Machine-learning estimates, not calculations

Crystal, Symmetry, System, Functional, Remark, Result
monoclinic ZrO2, -, vacancy on the O site next to a V_Zr vacancy, ML-HSE06, -, binding energy in the neutral charge state 5.96 eV
polar orthorhombic HfO2, -, W in place of one Hf atom paired with a H_i interstitial, ML-predicted HSE06, -, binding energy of the complex formed via W_Hf(-4) + H_i(-1) → W_Hf–H_i(-5) 0.07 eV
α-Al2O3, -, B on Al's site next to Sc on Al's site, ML-predicted HSE06, -, charge-conserving binding energy for B_Al(0) + Sc_Al(0) → B_Al–Sc_Al(0) 0.33 eV
diamond cubic Si, Fd-3m, Cl atom at an interstitial site paired with a Fe atom at an interstitial site, surrogate HSE06, -, association energy for Cl_i(0) + Fe_i(0) → Cl_i–Fe_i(0) 0.7 eV
4H-SiC, P63mc, C vacancy next to interstitial Cu, ML-HSE06, shallow levels aren't counted, transition level above valence band (0/-1) 2.27 eV
wurtzite GaN, P63mc, extra F atom between lattice sites next to substitutional As on the N site, ML-predicted HSE06, shallow levels aren't counted, charge transition level (+2/+1) below the conduction band minimum 2.59 eV